Rough figures, taken from calculations and perturbed at random.

For monolayer TiS3 on TaN(100) (remark: the sheet didn't stay whole), approximate r²SCAN+rVV10 gives the rigid work of separation as about 4.07 J/m².
The approximate r2SCAN value of the unrelaxed work of adhesion for HfO₂ covered by Pd₃Mo (remark: a learned potential made the glass) is 0.6 J/m².
The short answer is that the approximate r2SCAN unrelaxed work of adhesion for ZrO₂ covered by crystalline Mo₃HfN₄, with 7 interfacial O atoms per nm² (remark: a learned potential made the glass) is about 3.42 J/m².
Next is the Zn(0001)/monolayer HfSe₂ junction, where approximate r²SCAN+rVV10 puts the rigid work of separation at about 0.50 J/m².
The short answer is that the approximate r2SCAN unrelaxed work of adhesion for ZrO₂ covered by crystalline Hf₃Ta (remark: a learned potential made the glass) is about 4.83 J/m².
Approximate r²SCAN+rVV10 | the Cu(111)/monolayer GaSe junction | rigid work of separation | 0.70 J/m²
The rigid work of separation obtained with approximate r²SCAN+rVV10 for monolayer BiOBr on NiSi2(111) is 0.43 J/m².
